Properties predicted by machine learning for real and hypothetical materials (not first-principles results):

Er8CP3Ge4 (space group R-3m)
functional: ML-DFT-r2SCAN
highest plasma frequency: 3.18 eV

La2WIn (space group Amm2)
functional: ML-DFT-r2SCAN
highest plasma frequency: 3.11 eV

Ba3CuSn3 (space group C2/m)
functional: ML-DFT-r2SCAN
highest plasma frequency: 2.53 eV

La2TaTe (space group R-3m)
functional: ML-DFT-r2SCAN
highest plasma frequency: 3.24 eV

CaLaMg6Pd2Pt2 (space group I-4m2)
functional: ML-DFT-r2SCAN
highest plasma frequency: 4.07 eV

KAlZn3Ag3 (space group P1)
functional: ML-DFT-r2SCAN
highest plasma frequency: 5.52 eV

YAl8Sb2 (space group C2/m)
functional: ML-DFT-r2SCAN
highest plasma frequency: 5.78 eV

Sc3Pd2Pt3 (space group P63/mcm)
functional: ML-DFT-r2SCAN
highest plasma frequency: 3.83 eV

Ta4AuSiC2 (space group P-6m2)
functional: ML-DFT-r2SCAN
highest plasma frequency: 4.08 eV

TaZn5Pt2 (space group P21/m)
functional: ML-DFT-r2SCAN
highest plasma frequency: 4.63 eV

BaAu4In2Zr (space group R-3m)
functional: ML-DFT-r2SCAN
highest plasma frequency: 4.95 eV

Ti2PtP (space group Pbcm)
functional: ML-DFT-r2SCAN
highest plasma frequency: 3.18 eV